formula & space group & case & method & remark & result \\
\hline
glassy silicon magnesium oxide (Mg/(Si+Mg) = 0.04) & - & - & an ML model of a learned potential & - & mass density 2.2 g/cc \\
LiSrZnAlO4 & I-4 & temperature: 300 & ML-r2SCAN+rVV10 & - & isotropic average of the lattice thermal conductivity tensor at 300 K without isotopic disorder (phonon Boltzmann equation, r2SCAN meta-GGA) 5 W m-1 K-1 \\
MnMgAsO4 & Cmc21 & - & ML-r2SCAN meta-GGA & without LO-TO splitting & highest optical phonon frequency at Γ 804 cm-1 \\
glassy Al-La-O-N (cation ratio Al:La = 72:28, N/(N+O) = 0.14) & - & - & ML-r2SCAN meta-GGA & a learned potential made the glass & static dielectric constant ε0 14 \\
Al3Tc5Ni2Ge5 & C2/c & Tc migration by the vacancy mechanism, charge: 3, path: the easiest & ML-r2SCAN on a learned potential's paths & - & migration barrier Em 2.9 eV \\
TmAgO2 & P212121 & Mg on Tm's site & ML-DD-RSH-CAM & further charges may be stable; 4f levels left out & acceptor ionization energy (0/-) 0.9 eV \\
Pa(110)/NiB(111) & - & - & ML-r2SCAN+rVV10 & this method failed a lab check & interfacial work of separation 3.9 J/m² \\
solid solution of indium in nickel at a temperature of 600 K & - & - & ML-r2SCAN meta-GGA & - & ΔG_seg at grain boundaries -0.7 eV \\
melt-quenched amorphous Ni–Nb–Al (61 at.% Ni, 29 at.% Nb and 10 at.% Al) & - & - & ML-r2SCAN meta-GGA & a learned potential made the glass; the modulus is about 15% above a fully relaxed glass's & Young's modulus 138 GPa \\
Sr3B3Ge2SbO14 & P321 & Sr vacancy & ML-DD-RSH-CAM & further charges may be stable & acceptor ionization energy (0/-) 2.6 eV \\
V8Ga7Co16SnC4 & Pmn21 & - & ML-r2SCAN meta-GGA & - & predicted E_gap 0.0 eV \\
Cmcm CaPtO3(110) on Pnma MoO3(100), fit 2 & - & - & ML-r2SCAN+rVV10 with HSE06 band edges & - & valence band lineup (film measured from the substrate) 1.9 eV \\